Estimates, from a fitted model

For each compound: ML-estimated refractive index; ML-estimated bulk modulus [GPa]
B1 F1 H4 Li2 O4: 1.44 32.8
manganese chromium copper fluoride (Mn₄CrCu₃F₁₇): 1.58 74
ScIO: 2.17 39.8
I4 Se1: 3.19 9.8
cesium sodium aluminum fluoride (Cs₂Na₂AlF₇): 1.41 36.4
LaNO3: 1.84 65
KAlH2CO5: 1.54 41.4
C2 O6 Sr1 Zn1: 1.70 86
Au1 Cl1 H6 O4: 1.74 20.4
Zr3Lu2N6: 2.94 186
barium magnesium platinum oxide (BaMgPt₂O₆): 2.28 113
ytterbium strontium potassium fluoride (Yb₂SrK₂F₈): 1.46 51
hexagonal Ba5 F1 O12 P3 [No. 176]: 1.68 75
Cl3 Co1 K1: 1.68 22.1
Fe2 O15 Se4: 1.89 45.7
cesium magnesium chloride (Cs₇Mg₃Cl₁₃): 1.61 17.9
I3 La1 O12: 1.81 48.1
Cd0.8Ni0.2O: 2.37 152
In4 S3 Se3: 2.66 32.6
Al4 Ge6 O27 Pm2 Sr6: 1.79 120
Cs2Mn2(SO4)3: 1.58 34.6
Cr1 O2 Rb1: 2.09 129
Br2 Cu1 Se2 Sr2: 2.32 35.8
CoH6C2N1.92Br0.08O4: 1.64 22.7